These calculated values have been blurred a little, so none is exact.

The Eb(sol–vac) (attraction positive) for vacancy-mediated nickel diffusion on the platinum sublattice in fcc platinum (Fm-3m), according to approximate r²SCAN, is about 0.01 eV.
Turning to vacancy-mediated silicon diffusion on the rhodium sublattice in fcc metallic rhodium (Fm-3m), the approximate r²SCAN Eb(sol–vac) (attraction positive) amounts to about 0.05 eV.
Approximate r²SCAN predicts the Eb(sol–vac) (attraction positive) for vacancy-mediated vanadium diffusion on the tungsten sublattice in bcc wolfram (Im-3m) to be -0.1 eV.
The approximate r²SCAN result for the Eb(sol–vac) (attraction positive) of vacancy-mediated cobalt diffusion on the copper sublattice in fcc copper (Fm-3m) is about 0.0 eV.
At the approximate r²SCAN level, the Eb(sol–vac) (attraction positive) for Re migration by the vacancy mechanism in Cu (Fm-3m, fcc, on Cu's site, paired with a vacancy of Cu) (remark: The lowest form has the vacancy as far from the guest as the definition allows, so they may repel, and be kept together only by the definition) is about 0.1 eV.
The approximate r²SCAN prediction for the Eb(sol–vac) (attraction positive) of Pt migration by the vacancy mechanism in Cu (Fm-3m, fcc, on Cu's site, paired with a vacancy of Cu) is 0.1 eV.
[approximate r²SCAN] The Eb(sol–vac) (attraction positive) for Sn migration by the vacancy mechanism in W (Im-3m, bcc, on W's site, paired with a vacancy of W) is 0.95 eV.
The Eb(sol–vac) (attraction positive) for Ta migration by the vacancy mechanism in Ir (Fm-3m, fcc, on Ir's site, paired with a vacancy of Ir), according to approximate r²SCAN, is about -0.18 eV.
For the Eb(sol–vac) (attraction positive) of vacancy-mediated rhenium diffusion on the titanium sublattice in hcp titanium (P6_3/mmc), approximate r²SCAN yields about 0.30 eV.
For vacancy-mediated ruthenium diffusion on the tungsten sublattice in bcc wolfram (Im-3m), the Eb(sol–vac) (attraction positive) expected from approximate r²SCAN is about 0.49 eV.
In the case of vacancy-mediated rhenium diffusion on the aluminum sublattice in fcc aluminium (Fm-3m) (remark: The lowest form has the vacancy as far from the guest as the definition allows, so they may repel, and be kept together only by the definition), the Eb(sol–vac) (attraction positive) from approximate r²SCAN is 0.08 eV.
As for vacancy-mediated copper diffusion on the platinum sublattice in fcc platinum (Fm-3m), the Eb(sol–vac) (attraction positive) with approximate r²SCAN comes out at -0.03 eV.
As for vacancy-mediated zirconium diffusion on the copper sublattice in fcc copper (Fm-3m), the Eb(sol–vac) (attraction positive) with approximate r²SCAN comes out at about 0.29 eV.
The approximate r²SCAN functional places the Eb(sol–vac) (attraction positive) for vacancy-mediated tin diffusion on the rhodium sublattice in fcc metallic rhodium (Fm-3m) at 0.38 eV.
